{"compound": "Sr3Rh2 intermetallic", "space_group": "R-3", "method": "ML-r²SCAN", "phonon free energy at 200 K [meV atom⁻¹]": -22}
{"compound": "PbY2S4", "space_group": "Cmcm", "method": "ML-r2SCAN+rVV10", "phonon free energy at 200 K [meV atom⁻¹]": 6}
{"compound": "AcGa3(BO3)4", "space_group": "R32", "method": "ML-r²SCAN", "phonon free energy at 200 K [meV atom⁻¹]": 91}
{"compound": "yttrium molybdenum oxide (Y3MoO7)", "space_group": "P2_12_12_1", "method": "ML-r2SCAN+U", "phonon free energy at 200 K [meV atom⁻¹]": 52}
{"compound": "Y4N2Se2S", "space_group": "C2/m", "method": "ML-r²SCAN", "phonon free energy at 200 K [meV atom⁻¹]": 25}
{"compound": "Na2HfOS2", "space_group": "P21/c", "method": "ML-r²SCAN", "phonon free energy at 200 K [meV atom⁻¹]": 23}
{"compound": "PtSbP", "space_group": "P2_1/c", "method": "ML-r²SCAN", "phonon free energy at 200 K [meV atom⁻¹]": 20}
{"compound": "thorium hafnium oxide (ThHf2O6)", "space_group": "C2/m", "method": "ML-r²SCAN", "phonon free energy at 200 K [meV atom⁻¹]": 49}
{"compound": "Ni3C", "space_group": "Pnma", "method": "ML-r²SCAN", "phonon free energy at 200 K [meV atom⁻¹]": 40}
{"compound": "lithium lead fluoride (Li2PbF6)", "space_group": "P4_2/mnm", "method": "ML-r²SCAN", "phonon free energy at 200 K [meV atom⁻¹]": 35}
{"compound": "CaAuNi", "space_group": "F-43m", "method": "ML-r2SCAN+rVV10", "phonon free energy at 200 K [meV atom⁻¹]": -7}
{"compound": "lithium chromium nitride (Li3CrN3)", "space_group": "P6_3/m", "method": "ML-r²SCAN", "phonon free energy at 200 K [meV atom⁻¹]": 78}
{"compound": "Ag2NdBO4", "space_group": "I-4", "method": "ML-r²SCAN", "phonon free energy at 200 K [meV atom⁻¹]": 47}
{"compound": "magnesium palladium tin oxide (MgPdSnO4)", "space_group": "Imma", "method": "ML-r2SCAN+U", "phonon free energy at 200 K [meV atom⁻¹]": 58}
{"compound": "scandium tin oxide (Sc2Sn2O7)", "space_group": "P2_1/m", "method": "ML-r²SCAN", "phonon free energy at 200 K [meV atom⁻¹]": 58}
{"compound": "Rb2CoS2", "space_group": "C2/c", "method": "ML-r²SCAN", "phonon free energy at 200 K [meV atom⁻¹]": -6}
{"compound": "CaCoTeO6", "space_group": "Cc", "method": "ML-r²SCAN", "phonon free energy at 200 K [meV atom⁻¹]": 67}
{"compound": "barium copper cadmium sulfide (Ba2Cu2Cd2S5)", "space_group": "C2/m", "method": "ML-r²SCAN", "phonon free energy at 200 K [meV atom⁻¹]": -2}
{"compound": "strontium tin hydride (Sr3SnH2)", "space_group": "Cmcm", "method": "ML-r²SCAN", "phonon free energy at 200 K [meV atom⁻¹]": 39}
{"compound": "NpB6O12", "space_group": "R-3", "method": "ML-r2SCAN+U", "phonon free energy at 200 K [meV atom⁻¹]": 110}
{"compound": "LuAsSe", "space_group": "Pnma", "method": "ML-r²SCAN", "phonon free energy at 200 K [meV atom⁻¹]": -3}
{"compound": "MnIn3CuAu4 intermetallic", "space_group": "P3", "method": "ML-r²SCAN", "phonon free energy at 200 K [meV atom⁻¹]": -22}
{"compound": "Mn4Cd3In8SnCl24", "space_group": "P1", "method": "ML-r2SCAN+U+rVV10", "phonon free energy at 200 K [meV atom⁻¹]": -15}
{"compound": "Li7SbSe2", "space_group": "I4/mmm", "method": "ML-r2SCAN+rVV10", "phonon free energy at 200 K [meV atom⁻¹]": 29}